formula  symmetry  case  theory  remark  result
amorphous SiO2/HfO2 interface modified by an oxide layer of 75 at.% Ti and 25 at.% Cs on a cation basis  -  -  ML-DFT-r2SCAN  a learned potential made the glass; this method failed a lab check; the HfO2 is largely crystalline  change in threshold voltage -0.651 V
La2Sn2GeO9(010) surface  P-1, triclinic  -  ML-DFT-r2SCAN  -  surface energy σ 1.05 J m⁻²
ruthenium iridium gallium silicide (RuIrGaSi)  F-43m, cubic  (110) surface  ML-DFT-r2SCAN  -  surface energy σ 1.29 J m⁻²
C49-TiSi2 on ZnO(0001)  -  -  ML-DFT-r2SCAN  -  energy per unit interface area -1.85 J m⁻²
hexagonal Zn(0001) with a tetragonal Sn(100) overlayer  -  -  ML-r2SCAN+rVV10  this method failed a lab check  work of separation 0.90 J m⁻²
CdGeAs2(110) surface  I-42d, tetragonal  from the bulk band edges  ML-DFT-r2SCAN  -  ionization potential 4.96 eV
MgGa2SiAs4  I-42m  Mg migration by the vacancy mechanism, charge: 2, path: the easiest  ML-r2SCAN+rVV10 on a learned potential's paths  -  diffusion energy barrier 1.30 eV
a-Ta0.54Al0.46O2.04  -  -  ML-r2SCAN+rVV10  a learned potential made the glass  energy of formation -3.09 eV/atom
intermetallic Mg6Ir2Au  P-3m1, trigonal  -  ML-DFT-r2SCAN  -  plasma frequency ω_p 4.91 eV
Al0.5Ga0.5As0.125Sb0.875/In0.6875Al0.3125As0.375Sb0.625 on GaSb(110)  -  -  ML-HSE06+SOC  this method failed a lab check  valence band step from In0.6875Al0.3125As0.375Sb0.625 to Al0.5Ga0.5As0.125Sb0.875 -0.07 eV
Sr3Mg3In4Te4Pb3  Pmm2  -  ML-r2SCAN, quasi-harmonic to first order  -  r2SCAN-calculated average linear thermal expansivity at T = 300 K 17.6 ppm/°C
barium nickel nitride (Ba8Ni6N7)  C2/c, monoclinic  -  ML-DFT-r2SCAN  -  B_0 58 GPa
rhombohedral KYS2(0001) with a tetragonal Ta5Ge3(110) overlayer  -  -  ML-r2SCAN+rVV10  this method failed a lab check  work of separation 0.50 J m⁻²
amorphous SiO2/HfO2 interface modified by an oxide layer of 75 at.% Ga and 25 at.% Nb on a cation basis  -  -  ML-DFT-r2SCAN  a learned potential made the glass; this method failed a lab check; the HfO2 is largely crystalline  change in threshold voltage 0.091 V
NaIn(BH4)4  P21/c  -  ML-DFT-r2SCAN  without LO-TO splitting  highest phonon wavenumber at q = 0 (without LO–TO splitting) 2610 cm^-1
RaMo(PO4)2  P-1  -  ML-r2SCAN+U and HSE06  -  static dielectric constant ε_0 10.5
a-Bi0.44Pb0.31Si0.25O1.47  -  -  ML-r2SCAN+rVV10  a learned potential made the glass  elastic modulus 40.3 GPa
RbPbAsO4  P21/m, monoclinic  O monovacancy, growth conditions most conducive to defect formation  ML-r2SCAN with HSE06 band edges  further charges may be stable  formation energy with the Fermi level at midgap 0.53 eV
GaAs0.375P0.625/In0.4375Ga0.5625P on In0.125Ga0.875P(110)  -  -  ML-HSE06+SOC  this method failed a lab check  valence band step from In0.4375Ga0.5625P to GaAs0.375P0.625 0.05 eV
KSr(CO3)F  P-6m2, hexagonal  -  ML-DFT-r2SCAN  -  predicted energy gap 4.61 eV
intermetallic MnNi3  Pm-3m, cubic  one manganese and one nickel atom with their lattice sites swapped, charge: 0  ML-DFT-r2SCAN  -  formation energy of a pair of neighbouring anti-site defects 1.06 eV
indium silver arsenide (InAg2As2)  I4/mmm, tetragonal  (103) surface  an ML model of the study of adsorption in HSE06 (starting from r2SCAN's structures)  -  adsorption energy E_ads of H at the HSE06 level 0.00 eV
hexagonal Ti3SiC2(0001) with a cubic MgO(100) overlayer  -  -  ML-r2SCAN+rVV10  this method failed a lab check  work of separation 1.48 J m⁻²
intermetallic Y4Ni2GaSn4  C2/m, monoclinic  -  ML-DFT-r2SCAN  -  predicted energy gap 0.00 eV